Machine-learning estimates for materials that may not exist (not first-principles results).

Compound	Symmetry	System	Functional	Specific surface energy [J/m2]
ScPdPt	P63/mmc	(10-10) surface	ML-r²SCAN	1.5
Y12Cr5C15	P-62m	(10-10) surface	ML-r²SCAN+rVV10	1.7
Ag2HgGeO4	I-4	(100)-oriented surface	ML-r²SCAN	0.6
Ge2Fe	P-42m	(001)-oriented surface	ML-r²SCAN	1.1
Al3Sn4Rh2	Fd-3m	(331)-oriented surface	ML-r²SCAN	0.8
ZrNb2	P-3m1	(10-12)-oriented surface	ML-r²SCAN+rVV10	2.3
TaHTeSe	R3m	(11-26) surface	ML-r²SCAN+rVV10	0.9
YSc3C3	P2221	(110) surface	ML-r²SCAN+rVV10	1.8
Pr2Pt3	Cmce	(011)-oriented surface	ML-r²SCAN	1.2
TiNb3Fe3Ge	R-3m	(11-23) surface	ML-GGA-PBEsol	2.7
NaRu(PO4)2	R-3	(11-26)-oriented surface	ML-r²SCAN	0.6
Mn2Fe7Pd7Au4	C2/m	(001)-oriented surface	ML-r²SCAN	1.3